# A fitted model's guesses for real and hypothetical materials (not first-principles results)

monoclinic PtZnZr₂ [P2₁/m] was studied in ML-DFT-r2SCAN, where its Poisson ratio equals 0.345.
tetragonal Ba₃Ca₉O₃₆Sc₁₆ [P4/nmm] was studied in ML-DFT-r2SCAN, where its Poisson ratio equals 0.273.
Within ML-DFT-r2SCAN, orthorhombic Al₅Pt₃Sc₂ [Cmc2₁] is found to have a Poisson ratio of 0.341.
triclinic Ca₄CoIn₅ [P1̄] was studied in ML-DFT-r2SCAN, where its Poisson ratio equals 0.255.
cubic Fe₃MoSi₄Tm₂ [Fm3̄m] was studied in ML-DFT-r2SCAN, where its Poisson ratio equals 0.276.
monoclinic PtWZr₂ [P2₁/m] was studied in ML-DFT-r2SCAN, where its Poisson ratio equals 0.341.
orthorhombic Co₅GaMn₅Mo [Pmmm] was studied in ML-DFT-r2SCAN, where its Poisson ratio equals 0.259.
tetragonal InPd₂Zr₃ [P4/mmm] was studied in ML-DFT-r2SCAN, where its Poisson ratio equals 0.364.
Within ML-DFT-r2SCAN, tetragonal Al₇MoPt₆RhW [P4/mbm] is found to have a Poisson ratio of 0.338.
Dion–Jacobson LaNb₂O₇Rb [P4/mmm] was studied in ML-DFT-r2SCAN, where its Poisson ratio equals 0.281.
Within ML-DFT-r2SCAN, Y3Sc3Sb16Pt2 [P-3m1] is found to have a Poisson ratio of 0.299.
Ti3Ni3GeSi2 [P-62m] was studied in ML-DFT-r2SCAN, where its Poisson ratio equals 0.272.
Within ML-r2SCAN+U, trigonal AcMnO₆Sb [P312] is found to have a Poisson ratio of 0.315.
tetragonal FeGaSn [I4mm] was studied in ML-DFT-r2SCAN, where its Poisson ratio equals 0.268.
monoclinic CoPd₂Ti₆ [C2] was studied in ML-DFT-r2SCAN, where its Poisson ratio equals 0.333.
Ag7Zn3 [C2/m] was studied in ML-DFT-r2SCAN, where its Poisson ratio equals 0.394.